Estimates for ideal, clean interfaces

## C40 TaGe2 (10-11) on a tetragonal Sr4P2O (101) substrate
ML-estimated r2SCAN+rVV10 results
remark: this method failed a lab check: work of separation
W_sep: 1.65 J/m2